formula	space group	case	functional	γ_surf [J/m²]
Ba1 Ge2 In6	P4/mmm	(001) slab	ML-DFT-r2SCAN	0.45